Output of a DFT surrogate for materials that may not exist

Ga(010) bonded to NiGe(011)
functional: ML-r2SCAN+rVV10
remark: this method failed a lab check
work of interfacial separation per unit area: 1.96 J/m^2

V5In2 in I4/mmm
functional: ML-r2SCAN
bulk elastic modulus: 111 GPa

single-layer TiS$_3$ contacted by Cd(10$\bar{1}$0)
functional: ML-r2SCAN+rVV10 with HSE06 band edges
remark: this method failed a lab check
E$_c$ − E$_F$ at the interface: 0.17 eV

trigonal SnS$_2$(0001) covered by triclinic In$_4$Sn$_3$O$_{12}$(01$\bar{1}$)
functional: ML-r2SCAN+rVV10 with HSE06 band edges
VBO (In$_4$Sn$_3$O$_{12}$ relative to SnS$_2$): -0.45 eV

elemental phosphorus in R$\bar{3}$m, #166, Sn in dilute solid solution
functional: ML-r2SCAN+rVV10
solution energy relative to the elemental solute: 0.77 eV

Cmcm Hf3AlN(001) on P63/mmc MnTe(0001)
functional: ML-r2SCAN+rVV10 with HSE06 band edges
remark: this method failed a lab check
E$_c$ − E$_F$ at the interface: 0.77 eV

Zn$_2$Mn$_3$Ti(PO$_4$)$_6$ in P1, #1
functional: ML-r2SCAN+U
formation energy: -2.34 eV atom⁻¹

R-3m SrCN2(01-12) on Fm-3m Ir(111)
functional: ML-r2SCAN+rVV10
remark: this method failed a lab check
interface separation energy: 1.33 J/m^2

monolayer WS2 on Cu3Au(111)
functional: ML-r2SCAN+rVV10 with HSE06 band edges
remark: this method failed a lab check
E$_c$ − E$_F$ at the interface: 0.60 eV

intermetallic Sr$_2$ThCr$_3$Cu$_{12}$(101) surface in I4/mmm, #139
functional: ML-r2SCAN
surface formation energy: 1.25 J/m^2

NaAcN$_2$H$_2$ in C2/m, #12, for T = 300 K
functional: ML-r2SCAN
isotopically pure κ$_{ph}$: 2.92 W/(m K)

Mn$_2$V$_{10}$O$_2$F$_9$ in Pnma, #62
functional: ML-r2SCAN
shear modulus: 45.0 GPa

BaTiN2 in P4/nmm, (210) surface, from the bulk band edges
functional: ML-r2SCAN
ionization potential (IP): 3.01 eV

NbCo$_4$SnTe$_3$IrO$_{18}$ in P4$_2$nm, #102
functional: ML-r2SCAN+U
remark: without LO-TO splitting
top zone-centre optical mode: 798 1/cm

ScGa2 on Si(110)
functional: ML-r2SCAN
areal energy density of the interface: 0.66 J/m^2

copper cobaltite in C2/c, #15
functional: ML-r2SCAN+U
shear modulus: 84 GPa

Cs$_2$K$_5$GdMg$_2$F$_{14}$ in I4mm, #107
functional: ML-r2SCAN
bulk elastic modulus: 39.8 GPa

Ba$_3$Sr$_9$Bi$_4$I$_6$Br$_6$ in P4/mmm, #123, point defect H$_{\mathrm{i}}$
functional: an ML model of the study of a defect (r2SCAN, against HSE06's band edges)
remark: further charges may be stable
E$_f$(defect) at E$_F$ = (E$_V$ + E$_C$)/2 for the most favorable chemical potentials: 1.02 eV

K2Cu3O2Cl in R-3m
functional: ML-r2SCAN+rVV10
m$_e$*: 0.74 m_0

KBa2AlO4 in Pnma
functional: ML-r2SCAN
static dielectric constant ε$_0$: 16.5

a-Ti$_{25.3}$Si$_{6.2}$Ba$_{2.7}$O$_{65.8}$
functional: ML-r2SCAN
remark: a learned potential made the glass
ε$_s$: 20.2

amorphous gallium-germanium-antimony-selenium (8 at.% Ga, 12 at.% Ge, 15 at.% Sb and 65 at.% Se)
functional: an ML model of a learned potential
mass density: 4.62 g/cm³

lanthanum strontium aluminate in I4mm, #107
functional: ML-HSE06
ε$_∞$: 3.83

lithium strontium titanium nitride LiSr$_3$Ti$_4$N$_8$ in R$\bar{3}$m, #166, neutral point defect V$_{\mathrm{N}}$, nitrogen-rich environment
functional: ML-r2SCAN
formation energy: -0.73 eV

a-Zr$_{32.4}$B$_{4.8}$O$_{43.9}$N$_{18.8}$
functional: ML-r2SCAN
remark: a learned potential made the glass
ε$_s$: 25.4

Cu2PuTa3O12 in R-3m
functional: ML-r2SCAN
m$_e$*: 3.1 m_0

As$_3$AlP$_4$ in I$\bar{4}$2m, #121, temperature: 300
functional: ML-r2SCAN
κ$_L$ (avg., isotopically pure, 300 K, r2SCAN-BTE): 23.4 W/(m K)

lithium permanganate in Cmcm, #63
functional: ML-r2SCAN
remark: without LO-TO splitting
top zone-centre optical mode: 1034 1/cm

strontium thulium indium selenide Sr$_2$TmInSe$_5$ in Cmc2$_1$, #36
functional: ML-HSE06
remark: 4f levels left out
estimated E$_g$: 2.19 eV

SrLaMgTaO$_6$ in P2$_1$, #4
functional: ML-r2SCAN
bulk elastic modulus: 153 GPa

Dy$_2$SbP in R$\bar{3}$m, #166
functional: ML-r2SCAN
remark: 4f levels left out
estimated E$_g$: 0.00 eV

a-Zr$_{15.3}$Al$_{14.1}$Mg$_{7.1}$La$_{2.7}$O$_{56.5}$N$_{4.3}$
functional: ML-r2SCAN+rVV10
remark: a learned potential made the glass
E: 132 GPa